The (11-23) surface of Ba3Ac3Cu4Sb8 in P-6m2 was studied in ML-DFT (PBEsol), where its surface energy equals 0.73 J/m2.
Within ML-r2SCAN meta-GGA, perovskite zinc metagermanate(100) surface in Pnma, #62 is found to have a surface energy of 1.21 J/m2.
Bi2Ca3Te2(131) surface in Cmmm, #65 was studied in ML-r2SCAN+rVV10, where its surface energy equals 0.51 J/m2.
Al16Rh7Sc6(110) surface in Fm-3m, #225 was studied in ML-DFT (PBEsol), where its surface energy equals 1.77 J/m2.
Ir2O7Ta2(110) surface in C2/m, #12 was studied in ML-r2SCAN meta-GGA, where its surface energy equals 0.78 J/m2.
copper indium oxide(01-12) surface in R-3m, #166 was studied in ML-r2SCAN+U, where its surface energy equals 0.83 J/m2.
The (101) surface of HfGaGe in Fdd2 was studied in ML-r2SCAN meta-GGA, where its surface energy equals 1.44 J/m2.
Within ML-r2SCAN meta-GGA, the (11-1) surface of Ba2SrC4N2 in P21/c is found to have a surface energy of 0.50 J/m2.